| compound | method | remark | result |
|---|---|---|---|
| a-Y22Al9.7Si6.9O61.4 | ML-r²SCAN+rVV10 | a learned potential made the glass | volumetric mass density 4.3 g/cm³ |
| a-La15.3Bi13.7Te9.2O61.8 | ML-r²SCAN with HSE06's shift | a learned potential made the glass; this method failed a lab check | predicted Tauc optical gap 3.4 eV |